Estimates, from a fitted model

For each compound: ML-estimated melting point T_m [K]; ML-estimated shear modulus μ [GPa]; ML-estimated formation enthalpy [eV atom⁻¹]; ML-estimated Debye temperature [kelvin]; ML-estimated Young's modulus [GPa]
cubic ReP (Fm-3m) | 1993 119 -0.37 384 307
Eu$_{0.9}$Ba$_{0.1}$O | 2205 52 -3.13 333 127
AgBi(PO$_3$)$_2$ | 1017 27.3 -1.86 299 68
SrAs$_2$ | 1307 24.1 -0.82 243 59
Mg3As2O8 | 1654 47.5 -2.39 516 120
BaCsBr$_3$ | 1038 8.6 -2.42 142 21.4
Sr$_2$CeNb$_2$N$_6$ | 1873 72 -1.39 420 185
K$_{0.14}$Cs$_{0.86}$Cl | 879 8.7 -2.29 164 22.0
Rb$_9$Nd$_3$HgBr$_{20}$ | 873 6.5 -1.97 123 16.7
ErVO$_2$ | 2320 71 -2.98 392 182
CuCo$_2$Al | 1417 70 -0.22 441 183
Y$_2$Zn$_2$SiSe$_2$S$_5$ | 1396 29.5 -1.50 297 77
CsCu | 566 4.05 0.10 96.6 10.7
MnMoS$_4$ | 1215 20.1 -0.72 254 50.1
PbS$_2$ | 1021 24.9 -0.36 206 63
MnSn3F14 | 805 22.8 -2.64 293 53
K$_4$Rb$_2$MnIr$_2$Cl$_{18}$ | 659 6.5 -1.46 150 16.5
SrMg$_3$F$_8$ | 1379 38.4 -3.96 481 97
Nd$_3$Mn$_6$Zn$_3$Te$_3$As$_7$ | 1457 31.8 -0.78 244 80
InCl$_3$ | 681 7.8 -1.40 166 20.0
Cs$_3$EuBr$_6$ | 927 5.5 -2.08 106 14.4
Si$_2$Pt$_7$ | 1554 69 -0.51 245 189
NaCu$_2$Br$_3$ | 619 8.3 -0.95 150 22.2
hexagonal AsMg$_2$ (P6/mmm) | 1440 30.8 -0.57 352 75
SnIr$_3$ | 1964 97 -0.17 254 256
monoclinic Br$_7$Rb$_3$Sn$_2$ (P2$_1$/c) | 630 6.7 -1.39 130 17.0
cubic LiCo$_7$ (Fm-3m) | 1501 71 -0.02 437 181
K$_{10}$Gd$_3$GaCl$_{22}$ | 903 9.2 -2.31 203 23.6
Sb3C2F17 | 338 7.1 -2.17 184 17.4
CaLa$_2$O$_4$ | 2290 53 -3.57 393 135
BrCl5 | 189 4.10 -0.14 142 10.6
KHgP | 886 19.4 -0.40 200 49.0